Rough figures, taken from calculations and perturbed at random.

Based on approximate HSE06 hybrid DFT, the metastable E(3+/4+) - E_VBM for an arsenic–nitrogen defect pair (As_Ge–N_O) in tetragonal GeO2 (remark: As_Ge–N_O(+4) has rearranged away from the named sites; As_Ge–N_O(+4) may not be converged) is estimated at 0.5 eV.
As for Ta_i migration in Al2O3 (C2/m, #12, θ-phase, q = +2, unpaired electrons: 1), the migration energy barrier along the [0 0 1] direction with approximate r2SCAN meta-GGA comes out at 1.7 eV.
In the approximate dielectric-dependent hybrid + spin-orbit coupling description of YLuO3/KNbO3 on KNb0.75Sb0.25O3(001) (remark: this method failed a lab check: barrier for electrons), the band offset CBM(KNbO3) − CBM(YLuO3) is -3.4 eV.
The ΔE_seg (GaAs bulk → interface) obtained with approximate r2SCAN meta-GGA for interstitial oxygen at the interface of GaAs grown on (001)-oriented germanium (1.55 × 10¹⁴ atoms per square centimeter) (remark: a nearly equal site gives another shift) is about -0.5 eV.
The table lists the approximate HSE06 hybrid DFT association energy for Al_Y^{+} + O_i^{+} → (Al_Y-O_i)^{2+} (energy released on pairing) for an aluminum–oxygen defect pair (Al_Y–O_i) in cubic Y2O3 as 1.06 eV.
The E_CBM - E(-/0) obtained with approximate HSE06 hybrid DFT for an aluminum–titanium defect pair (Al_Hf–Ti_Hf) in monoclinic HfO2 is about 4.51 eV.
With the approximate HSE06 hybrid DFT functional, the association energy for neutral pair from neutral constituents (energy released on pairing) for a silicon–silicon defect pair (Si_In–Si_In) in CuAu-I ordered In0.5Ga0.5As (P-4m2, #115, ordered alloy phase) works out to -0.3 eV.
Evaluating the ΔE_seg (Al0.5Ga0.5As bulk → interface) for Sn incorporated on Al or Ga sites at the Al0.5Ga0.5As/GaAs(001) heterojunction interface (1.56 × 10¹⁴ atoms per square centimeter) with approximate HSE06 hybrid DFT gives about -0.03 eV.
For the band offset VBM(Li3Sb) − VBM(TeO2) for Fm-3m Li3Sb(111) on P41212 TeO2(100), the approximate r2SCAN+rVV10 with HSE06 band edges value is 3.06 eV.
